# Learned estimates of DFT results (not first-principles results)

Calculations on Al3WO4 in P63 with ML-r²SCAN yield an effective mass of the electron polaron of 0.47 m0.